These calculated values have been blurred a little, so none is exact

Compound & System & Functional & Binding energy of the +2 complex [eV] \\
\hline
monoclinic HfO2 & single C atom replacing O and Ti at a site normally held by Hf side by side & approximate HSE06 & 1.23 \\